monoclinic O₄SnTi [Cm], Nb substitutional on Ti; ML-DD-RSH-CAM (remark: further charges may be stable); (+/0) level relative to the valence band maximum 3.66 eV
orthorhombic Ag₃PS₄ [Pmn2₁], vacant S site; ML-r2SCAN with HSE06 band edges (remark: further charges may be stable); (+/0) level relative to the valence band maximum 0.40 eV
orthorhombic O₁₂S₃Si₂Sn [C222₁], C substitutional on O; ML-r2SCAN with HSE06 band edges (remark: further charges may be stable); (+/0) level relative to the valence band maximum 1.99 eV
LaBa3Bi3 [R-3], Bi vacancy; ML-DD-RSH-CAM (remark: further charges may be stable); (+/0) level relative to the valence band maximum 1.00 eV